Estimates for ideal, clean interfaces

| crystal | functional | remark | result |
|---|---|---|---|
| MoSi$_{2}$(001)/K$_{3}$OI(100) | estimated r2SCAN+rVV10 | this method failed a lab check: work of separation | ideal work of separation (W$_{sep}$) 1.6 J/m^2 |
| Im-3m W(100) on Pmc21 AlInN2(010) [wurtzite (10-10)] | estimated r2SCAN+rVV10 | this method failed a lab check: work of separation | ideal work of separation (W$_{sep}$) 3.6 J/m^2 |
| NbSi$_{2}$(0001)/tetragonal PbTiO$_{3}$(100) | estimated r2SCAN+rVV10 | this method failed a lab check: work of separation | ideal work of separation (W$_{sep}$) 1.6 J/m^2 |
| Co$_{2}$AlSi$_{2}$(01-11)/SrTiO$_{3}$(100) | estimated r2SCAN+rVV10 | this method failed a lab check: work of separation | ideal work of separation (W$_{sep}$) 2.1 J/m^2 |
| Mo$_{2}$C(010)/YbIn(100) | estimated r2SCAN+rVV10 | - | ideal work of separation (W$_{sep}$) 3 J/m^2 |
| Bi(0001)/scheelite-type SrMoO$_{4}$(112) | estimated r2SCAN+rVV10 | this method failed a lab check: a work of adhesion's change between two substrates | separation work 0.3 J/m^2 |
| Al(111)/wolframite-type MgWO$_{4}$(010) | estimated r2SCAN+rVV10 | this method failed a lab check: a work of adhesion's change between two substrates | separation work 0.6 J/m^2 |
| Fm-3m Fe3Si(110) on R-3m Pt2Te3(0001) | estimated r2SCAN+rVV10 | - | ideal work of separation (W$_{sep}$) 1.3 J/m^2 |
| Fm-3m TiN(100) on P63/mmc MgMoN2(10-12) | estimated r2SCAN+rVV10 | this method failed a lab check: work of separation | ideal work of separation (W$_{sep}$) 2.3 J/m^2 |
| Pt$_{2}$Ge(10-10)/InVO$_{4}$(010) | estimated r2SCAN+rVV10 | this method failed a lab check: work of separation | ideal work of separation (W$_{sep}$) 1.1 J/m^2 |
| P4/mmm FePt(001) on Fm-3m Fe3Al(100) | estimated r2SCAN+rVV10 | - | ideal work of separation (W$_{sep}$) 5.2 J/m^2 |
| Hf$_{3}$Te$_{2}$(001)/Ti$_{6}$Ge$_{5}$(010) | estimated r2SCAN+rVV10 | - | ideal work of separation (W$_{sep}$) 0.8 J/m^2 |
| P63/mmc AuSn(10-10) on P63/mmc Ru(10-10) | estimated r2SCAN+rVV10 | - | ideal work of separation (W$_{sep}$) 3.1 J/m^2 |
| LaPb$_{3}$(110)/Fe$_{3}$Al$_{2}$Si$_{4}$(010) | estimated r2SCAN+rVV10 | - | ideal work of separation (W$_{sep}$) 2.2 J/m^2 |
| SrGeTeO$_{6}$(0001)/SnNb$_{2}$O$_{6}$(001) | estimated r2SCAN+rVV10 | - | ideal work of separation (W$_{sep}$) 0.6 J/m^2 |
| CuAl$_{2}$(101)/ZrPtGe(100) | estimated r2SCAN+rVV10 | - | ideal work of separation (W$_{sep}$) 3.4 J/m^2 |
| Fm-3m Ir(110) on Im-3 IrSb3(110) | estimated r2SCAN+rVV10 | this method failed a lab check: work of separation | ideal work of separation (W$_{sep}$) 3.3 J/m^2 |
| InP(111)A/Li$_{2}$O(111) | estimated r2SCAN+rVV10 | - | ideal work of separation (W$_{sep}$) 0.4 J/m^2 |
| La(001)/rock salt-type LiF(110) | estimated r2SCAN+rVV10 | this method failed a lab check: a work of adhesion's change between two substrates | separation work 0.6 J/m^2 |
| NaErS$_{2}$(10-14)/LaOCl(001) | estimated r2SCAN+rVV10 | - | ideal work of separation (W$_{sep}$) 0.7 J/m^2 |
| GeSe(100)/trigonal La$_{2}$O$_{3}$(01-11) | estimated r2SCAN+rVV10 | - | ideal work of separation (W$_{sep}$) 0.7 J/m^2 |
| β-MoTe$_{2}$(001)/LaGa$_{2}$(10-12) | estimated r2SCAN+rVV10 | - | ideal work of separation (W$_{sep}$) 1.1 J/m^2 |
| Al(001)/V-ended A15-type V$_{3}$Si(111) | estimated r2SCAN+rVV10 | this method has passed no lab check, and failed one on pairs that react | separation work 3.6 J/m^2 |
| TbAs(100)/BaHI(001) | estimated r2SCAN+rVV10 | this method failed a lab check: work of separation | ideal work of separation (W$_{sep}$) 0.3 J/m^2 |
| Be(0001)/fcc Co(100) | estimated r2SCAN+rVV10 | - | ideal work of separation (W$_{sep}$) 4.5 J/m^2 |
| Pd$_{3}$S(111)/Pt(111) | estimated r2SCAN+rVV10 | - | ideal work of separation (W$_{sep}$) 3.1 J/m^2 |
| P63/mmc Ti2GaN(0001) on F-43m CdSe(100) | estimated r2SCAN+rVV10 | this method failed a lab check: work of separation | ideal work of separation (W$_{sep}$) 2.7 J/m^2 |
| NbB(001)/CuGaSe$_{2}$(110) | estimated r2SCAN+rVV10 | this method failed a lab check: work of separation | ideal work of separation (W$_{sep}$) 2 J/m^2 |
| NiAl(110)/rhombohedral perovskite-type LaAlO$_{3}$(10−14) | estimated r2SCAN+rVV10 | this method failed a lab check: a work of adhesion's change between two substrates | separation work 1.6 J/m^2 |
| NiSb(10-10)/Sr$_{3}$P$_{2}$O$_{8}$(01-15) | estimated r2SCAN+rVV10 | this method failed a lab check: work of separation | ideal work of separation (W$_{sep}$) 0.4 J/m^2 |
| tetragonal YSi$_{2}$(001)/TiRe(111) | estimated r2SCAN+rVV10 | - | ideal work of separation (W$_{sep}$) 5.4 J/m^2 |
| MgPd(110)/LaH$_{2}$(111) | estimated r2SCAN+rVV10 | - | ideal work of separation (W$_{sep}$) 1.6 J/m^2 |